{"formula": "NiSi (011) covered by Fe (110)", "xc": "ML-r2SCAN+rVV10", "remark": "this method failed a lab check", "Wad (capped at 2γ_metal) [J m-2]": 3.78}
{"formula": "TiSi-terminated Ti₅Si₃ (101̄1) covered by Fe (110)", "xc": "ML-r2SCAN+rVV10", "remark": "this method failed a lab check", "Wad (capped at 2γ_metal) [J m-2]": 3.76}
{"formula": "Ag(111) on LaOCl(001) (matlockite structure)", "xc": "ML-r2SCAN+rVV10", "remark": "this method failed a lab check", "Wad (capped at 2γ_metal) [J m-2]": 0.393}
{"formula": "zinc blende-type SiC (110) covered by NiAl (110)", "xc": "ML-r2SCAN+rVV10", "remark": "this method failed a lab check", "Wad (capped at 2γ_metal) [J m-2]": 2.85}
{"formula": "Y₂Si₂O₇ (110) covered by Ga (010)", "xc": "ML-r2SCAN+rVV10", "remark": "this method failed a lab check", "Wad (capped at 2γ_metal) [J m-2]": 0.73}
{"formula": "KTaO₃ (110) covered by Zn (0001)", "xc": "ML-r2SCAN+rVV10", "remark": "this method failed a lab check", "Wad (capped at 2γ_metal) [J m-2]": 0.52}
{"formula": "Au(111) on W5Si3(101) (W5Si3 structure)", "xc": "ML-r2SCAN+rVV10", "remark": "this method failed a lab check", "Wad (capped at 2γ_metal) [J m-2]": 2.45}
{"formula": "Zn(0001) on Ta2B(101) (CuAl2 structure)", "xc": "ML-r2SCAN+rVV10", "remark": "this method failed a lab check", "Wad (capped at 2γ_metal) [J m-2]": 1.17}